| compound | space group | system | functional | depth ΔE of the deepest defect level from the closer of E<sub>c</sub> and E<sub>v</sub> [eV] |
|---|---|---|---|---|
| monoclinic Cu<sub>2</sub>ZnSiSe<sub>2</sub>S<sub>2</sub> | No. 5 | Li replacing Cu | ML-r²SCAN, against HSE06's band edges | 0.276 |